1. GaTi₄SiN₂ (P6̄m2): ML-LDA predicted band gap 0.00 eV
2. Mn₂₀H₁₈Hf₂Se₄ (P1̄): ML-HSE06+D3 predicted band gap 0.91 eV
3. LiGeBO₄ (I4̄): ML-r²SCAN static dielectric constant 6.40
4. interface of InGaAs (In fraction 0.75) with Al₀.₇₅Ga₀.₂₅As₀.₀₆₂₅Sb₀.₉₃₇₅ (substrate: In₀.₁₂₅Al₀.₈₇₅Sb(001)): ML-HSE06 with spin–orbit coupling (remark: this method failed a lab check) electron barrier from the first layer into the second 1.40 eV
5. amorphous Ga–As–Se (10 at.% Ga, 32 at.% As and 58 at.% Se): ML-r²SCAN+rVV10 (remark: a learned potential made the glass) Young's modulus 18.8 GPa
6. GaAuCa₄ (C2/c): ML-r²SCAN plasma energy in r2SCAN 2.61 eV
7. SrF₂ (111) (Fm3̄m): ML-r²SCAN ionization potential 8.20 eV
8. amorphous AlZrHfYON (22.8 at.% Al, 13.5 at.% Zr, 3.8 at.% Hf, 2.1 at.% Y, 29.5 at.% O and 28.3 at.% N): ML-r²SCAN with HSE06's shift (remark: a learned potential made the glass; this method failed a lab check) predicted Tauc gap 3.56 eV